Neural-network predictions for real and hypothetical materials (not calculations)

C5H5N2NaO4 (P-1) was studied in ML-r2SCAN+rVV10, where its bulk modulus B equals 22.5 GPa.
a Th2SnC2(10-1) slab (C2/c) was studied in ML-r2SCAN, where its r²SCAN ΔE_ads(H) equals -0.47 eV.
O vacancy migration in Gd3In5O12 (Ia-3d) (ion charge: -2, path: the easiest) was studied in ML-HSE06 on a learned potential's paths, where its barrier height for migration equals 0.55 eV.
Within ML-r2SCAN+rVV10, amorphous Ge50Nb28Ti18Si4 oxide (remark: a learned potential made the glass) is found to have a formation energy per atom (E_form) of -2.36 eV per atom.
Within ML-PBEsol, the (2-1-12) surface of V6WN2 (P312) is found to have a work function Φ of 3.89 eV.
Within ML-r2SCAN+rVV10, ZnCd3Hg4As16 (P41) (temperature: 300) is found to have an isotopically pure average lattice thermal conductivity at 300 K (r2SCAN, BTE) of 0.68 W/(m K).
Within ML-r2SCAN, a neutral vacant Ga site (Va_Ga) in CuBeGaSe3 (Cc) (in the gallium-rich limit) is found to have a formation enthalpy of 2.43 eV.
a Pd(100) contact to single-layer BiOBr was studied in ML-r2SCAN+rVV10, where its work of separation without relaxation equals 0.80 J/m2.